Estimates, from a fitted model

Columns: ML-estimated energy gap [eV]; ML-estimated melting temperature [K]; ML-estimated formation enthalpy [eV/at.]; ML-estimated static relative permittivity; ML-estimated volume per atom [Å³ per atom]
Na3Ge2H3O7 | 5.17 900 -1.8 6.2 12.06
K7NbSb4 | 1.12 980 -0.54 10.7 38.2
Fm-3m Yb0.72In0.24Te | 0.91 1500 -1.3 16.4 31.5
In(AgS)3 | 1.56 990 -0.36 13.8 21.2
Si0.25Ge0.75O2 | 5.74 1400 -2.3 6.5 12.71
R-3m Cu0.336Ag0.084Bi2Se3 | 0.63 940 -0.32 58 27.5
La2SiI2O4 | 4.73 1700 -3.1 11.4 21.0
Rb6Na2Li3Nd3Br20 | 5.15 850 -2.1 8.1 33.3